Within ML-r2SCAN+rVV10, the (10-1) facet of lanthanum antimonide (La3Sb2) (#12) is found to have a surface energy of 0.83 J/m².